In0.8125Al0.125Ga0.0625As–AlAsSb (Sb content 75%) heterointerface grown on InAs(001) by ML-HSE06 with spin–orbit coupling (remark: this method failed a lab check) => CBO (AlAs0.25Sb0.75 − In0.8125Al0.125Ga0.0625As) 1.09 eV
hydrogen in copper at 700 K by ML-r2SCAN => free energy of grain boundary segregation -0.20 eV